# Machine-learning estimates for known or invented materials

MnRuPtZn (F-43m, No. 216) by ML-r²SCAN => ε2^inter(0.75 eV) 43.9
Lu2Sc8CdCo2Ag2S19 (P-1, No. 2) by ML-r²SCAN => highest polar LO phonon frequency 386 cm⁻¹
Ca4Hf2Zn4PdAu (Amm2, No. 38) by ML-r²SCAN => unscreened Drude plasma frequency ħω_p 2.86 eV
PH3SO4F6 (P-1, No. 2) by ML-r²SCAN+rVV10 => electron DOS mass mde 0.69 m_e